Estimates, from a fitted model

Columns: ML-estimated longitudinal acoustic velocity [km·s⁻¹]; ML-estimated Debye temperature Θ_D [K]; ML-estimated tensile modulus [GPa]; ML-estimated modulus of compression [GPa]
Zn$_{0.95}$Cd$_{0.05}$Te is 3.78 220 59 49.5